Estimates, from a fitted model

For each compound: ML-estimated E_g [electron volts]; ML-estimated compression modulus [GPa]; ML-estimated melting temperature T_m [K]; ML-estimated volume per atom [Å³]
Li2CdGeSe4 (space group Pmn21): 2.2, 40.5, 1049, 24.3
CuBSCl: 3.2, 45.2, 771, 17.54
BeCs$_{4}$Si$_{3}$Se$_{9}$: 2.9, 15.9, 971, 32.4
TiS$_{1.98}$P$_{0.02}$: 0.77, 45.2, 1421, 19.16
Cu$_{1.8}$Ni$_{0.2}$O: 2.4, 119, 1447, 12.49
Al$_{2}$Nd$_{4}$LiNaTe$_{10}$: 1.3, 38.4, 1292, 29.7
Mo$_{2}$FeKSe$_{8}$: 1.0, 19.8, 985, 26.0
Bi$_{2}$Se$_{2.13}$Te$_{0.87}$: 0.24, 41.9, 947, 29.9